Machine-learning estimates, not calculations

According to ML-predicted r2SCAN+rVV10, a VIr3 (100) (Pm-3m)/CoSi (100) (P2_13) junction has a work of separation of 5.01 J/m².

According to ML-predicted r2SCAN+rVV10, a ScGe (010) (Cmcm)/Bi2Al4O9 (010) (Pbam) junction (remark: this method failed a lab check: work of separation) has a work of separation of 1.65 J/m².

According to ML-predicted r2SCAN+rVV10, a ScNi2 (110) (Fd-3m)/MnPd (110) (P4/mmm) junction has a work of separation of 3.65 J/m².

At the ML-predicted r2SCAN+rVV10 level, an InGaSb2 (100) (P-4m2) [zincblende (110)]/MgCl2 (0001) (P-3m1) junction shows a work of separation of 0.16 J/m².

At the ML-predicted r2SCAN+rVV10 level, a FePt (100) (P4/mmm)/LiZn (110) (Fd-3m) junction shows a work of separation of 3.13 J/m².

At the ML-predicted r2SCAN+rVV10 level, a SrTiN2 (001) (P4/nmm)/AgAuF4 (100) (I4/mcm) junction shows a work of separation of 1.64 J/m².

At the ML-predicted r2SCAN+rVV10 level, I-42d ZnSnAs2(110) on I-42d ZnSnP2(110) shows a work of separation of 1.75 J/m².

At the ML-predicted r2SCAN+rVV10 level, a MoO3 (100) (Pnma)/Th2N2Te (102) (I4/mmm) junction shows a work of separation of 1.07 J/m².

According to ML-predicted r2SCAN+rVV10, a CaAgAs (10-10) (P-62m)/CaCrO4 (100) (I4_1/amd) junction has a work of separation of 0.92 J/m².

According to ML-predicted r2SCAN+rVV10, a VP (10-10) (P6_3/mmc)/SrTa4O11 (10-12) (P6_322) junction (remark: this method failed a lab check: work of separation) has a work of separation of 1.03 J/m².

According to ML-predicted r2SCAN+rVV10, Fm-3m ThN(100) on P63/mmc AuSn(0001) has a work of separation of 2.29 J/m².

According to ML-predicted r2SCAN+rVV10, a PtTe2 (0001) (P-3m1)/Cr (100) (Im-3m) junction has a work of separation of 1.64 J/m².

According to ML-predicted r2SCAN+rVV10, a MnGa (001) (P4/mmm)/LiPd (0001) (P-6m2) junction has a work of separation of 3.53 J/m².

According to ML-predicted r2SCAN+rVV10, a ZrW2 (111) (Fd-3m)/InSe (0001) (R3m) junction (remark: this method failed a lab check: work of separation) has a work of separation of 2.25 J/m².

According to ML-predicted r2SCAN+rVV10, a V3B2 (201) (P4/mbm)/ZrRh3 (100) (Pm-3m) junction has a work of separation of 5.39 J/m².

According to ML-predicted r2SCAN+rVV10, a Pd (100) (Fm-3m)/GaAs (111)B (F-43m) junction (remark: this method failed a lab check: work of separation) has a work of separation of 2.79 J/m².

At the ML-predicted r2SCAN+rVV10 level, a Li (110) (Im-3m)/BaCO3 (100) (Pnma) junction (remark: this method failed a lab check: work of separation) shows a work of separation of 0.73 J/m².

At the ML-predicted r2SCAN+rVV10 level, a HfO2 (110) (Fm-3m)/CaZnF4 (001) (I4_1/a) junction shows a work of separation of 1.37 J/m².

According to ML-predicted r2SCAN+rVV10, a CuSe2 (101) (Pnnm)/Ru (10-10) (P6_3/mmc) junction has a work of separation of 3.18 J/m².

At the ML-predicted r2SCAN+rVV10 level, a Ti (0001) (P6_3/mmc)/NiGe (101) (Pnma) junction shows a work of separation of 4.22 J/m².

According to ML-predicted r2SCAN+rVV10, Pm-3m ScPt(111) on P63/mcm Zr5Al3C(0001) has a work of separation of 4.08 J/m².

According to ML-predicted r2SCAN+rVV10, Pm-3m VIr3(100) on Fm-3m Ni(111) has a work of separation of 5.54 J/m².

According to ML-predicted r2SCAN+rVV10, a Nb3B4 (001) (Immm)/Cs2P3 (001) (Fmmm) junction (remark: this method failed a lab check: work of separation) has a work of separation of 0.36 J/m².

At the ML-predicted r2SCAN+rVV10 level, Pm-3m BaMoO3(110) on R-3m KLuS2(10-14) (remark: this method failed a lab check: work of separation) shows a work of separation of 0.97 J/m².

At the ML-predicted r2SCAN+rVV10 level, Fm-3m Rh(111) on Fm-3m Rb2TeCl6(111) (remark: this method failed a lab check: work of separation) shows a work of separation of 0.59 J/m².

According to ML-predicted r2SCAN+rVV10, an YIr2 (100) (Fd-3m)/ThTe (110) (Pm-3m) junction has a work of separation of 3.1 J/m².

According to ML-predicted r2SCAN+rVV10, a NaCl (100) (Fm-3m)/ZrCoBi (100) (F-43m) junction has a work of separation of 0.53 J/m².

According to ML-predicted r2SCAN+rVV10, Pb (001) in contact with rhenium diboride-type ReB2 (10−10) (remark: this method has passed no lab check, and failed one on pairs that react) has a work of separation of 2.09 J/m².

At the ML-predicted r2SCAN+rVV10 level, a Sr3SiO (010) (Pnma)/Zr3GeO8 (001) (I-42m) junction shows a work of separation of 1.55 J/m².

According to ML-predicted r2SCAN+rVV10, a Cu2GeTe3 (101) (Imm2)/PbS (111) (Fm-3m) junction (remark: this method failed a lab check: work of separation) has a work of separation of 0.41 J/m².

According to ML-predicted r2SCAN+rVV10, R-3 ZnTiO3(0001) on R-3m LiRhO2(0001) has a work of separation of 1.65 J/m².

According to ML-predicted r2SCAN+rVV10, Pm-3m LaPd3(110) on Pnma SrHfO3(001) (remark: this method failed a lab check: work of separation) has a work of separation of 1.89 J/m².